Rough figures, taken from calculations and perturbed at random.

What does approximate r2SCAN give for the migration barrier within the (0 0 1) plane of the titanium–vacancy pair moving on the gallium sublattice in gallium nitride GaN (q=-2)? about 2.17 eV.
At the approximate HSE06 level, the migration energy barrier along the [0 0 1] direction for interstitial phosphorus (P_i) diffusion in rutile O2Sn (P4_2/mnm, tetragonal, q=+3) (remark: At the lowest form or the saddle a carrier is only weakly bound, and spreads over much of the supercell) is about 2.1 eV.
Next is Li migration by the interstitial mechanism in BN (P63/mmc, hexagonal, charge +1), where approximate r2SCAN puts the migration barrier within the (0 0 1) plane at about 0.26 eV.
The approximate HSE06 data give the migration energy barrier along the [0 0 1] direction for interstitial antimony (Sb_i) diffusion in ordered ferroelectric HfO4Zr (Pc, monoclinic, q=-1) (remark: In r2SCAN a form with the displaced host atom further from the guest, or the host further rearranged, lies up to 0.4 eV below the lowest compact form) as 1.13 eV.
The approximate r2SCAN functional places the barrier to long-range migration in three dimensions for interstitial platinum (Pt_i) diffusion in zinc-blende SZn (F-43m, cubic, q=0) at 1.0 eV.
Applied to Ag migration by the interstitial mechanism in Ge (Fd-3m, diamond-cubic, charge +1), approximate HSE06 gives the barrier to long-range migration in three dimensions as about 0.1 eV.
The value we adopt for the approximate HSE06 migration barrier within the (0 0 1) plane of interstitial nitrogen (N_i) diffusion in anatase O2Ti (I4_1/amd, tetragonal, q=-1) is 2.0 eV.
[approximate HSE06] The migration energy barrier along the [0 0 1] direction for interstitial platinum (Pt_i) diffusion in orthorhombic N2OSi2 (Cmc2_1, orthorhombic, q=0) is 0.79 eV.
Within the approximate r2SCAN approximation, the barrier to long-range migration in three dimensions for the oxygen–vacancy pair moving on the carbon sublattice in rock-salt CTi (Fm-3m, cubic) takes the value about 3.20 eV.
In approximate HSE06, the barrier to long-range migration in three dimensions associated with interstitial antimony (Sb_i) diffusion in rhombohedral AlLaO3 (R-3c, rhombohedral, q=+3) is about 2.21 eV.
The approximate HSE06 data give the barrier to long-range migration in three dimensions for Te migration by the vacancy mechanism in BAs (F-43m, zinc-blende, on As's site, paired with a vacancy of As, charge -2) (remark: In r2SCAN the search met a form with two or more host atoms on other elements' sites, 8.0 eV under the path's top; The r2SCAN search in 64 sites also met a path whose top is at only about 7.8 eV; The program warned of excitonic_instability at the lowest form or on the highest hop, so an electronic state may not be the lowest) as 8.99 eV.
Q: What is the approximate HSE06 barrier to long-range migration in three dimensions for interstitial chlorine (Cl_i) diffusion in aluminum nitride AlN (q=+1)? A: about 1.86 eV.
With approximate HSE06, the migration barrier within the (0 0 1) plane for interstitial zinc (Zn_i) diffusion in wurtzite BeO (P6_3mc, hexagonal, q=0) is about 1.65 eV.
